ML-DFT (r2SCAN) predicts that BaHIr18 (I-4m2) has a cohesive energy of 6.7 eV/atom.
ML-r2SCAN+rVV10 gives Cu10H15C18N16O4 (Cm) a cohesive energy of 4.8 eV/atom.
ML-DFT (r2SCAN) gives Ca5Fe4 (C2/m) a cohesive energy of 3.0 eV/atom.
ML-DFT (r2SCAN) predicts that EuCu2Zn3 (Cmcm) has a cohesive energy of 2.6 eV/atom.
ML-DFT (r2SCAN) predicts that Ga4Pt3TaTh4 (Fmmm) has a cohesive energy of 5.9 eV/atom.
ML-DFT (r2SCAN) gives Co2InMn6 (Immm) a cohesive energy of 3.5 eV/atom.
ML-r2SCAN+rVV10 gives GaLa3Sb (P21/m) a cohesive energy of 4.6 eV/atom.
ML-DFT (r2SCAN) gives O4PbTi (I41/a) a cohesive energy of 5.2 eV/atom.
ML-r2SCAN+rVV10 gives LaPuRb2Se4 (Pbam) a cohesive energy of 4.5 eV/atom.
ML-DFT (r2SCAN) predicts that Au2BaPd2 (I4/mmm) has a cohesive energy of 4.0 eV/atom.
ML-DFT (r2SCAN) gives Ca4O3S (R3m) a cohesive energy of 5.4 eV/atom.
ML-r2SCAN+rVV10 predicts that AgLaSe3Sr (Pnma) has a cohesive energy of 4.7 eV/atom.
ML-DFT (r2SCAN) gives Pd12Ta3Te (P4/mmm) a cohesive energy of 5.2 eV/atom.
ML-r2SCAN+rVV10 predicts that ordered In1.5Al0.5Ge0.5Sn0.5As2 (Pmn21) has a cohesive energy of 3.5 eV/atom.
ML-r2SCAN+rVV10 gives AuCl15Cs4I4 (P-3) a cohesive energy of 2.5 eV/atom.
ML-DFT (r2SCAN) predicts that CrIn2NaS4 (P21/c) has a cohesive energy of 3.5 eV/atom.